Estimates from a network trained on simulations for real and hypothetical materials (not calculations):

ML-r²SCAN+rVV10 gives a dilute W impurity in arsenic (Cmce) a solution energy referenced to the solute's elemental chemical potential of 2.00 eV.